# Machine-learning estimates

[ML-r2SCAN+rVV10] monoclinic C4F6N2O6 (#12): C44 = 6.3 GPa
[ML-r2SCAN meta-GGA] Ta5MnC4 (C2/m): reflectivity at 633 nm = 53.1 %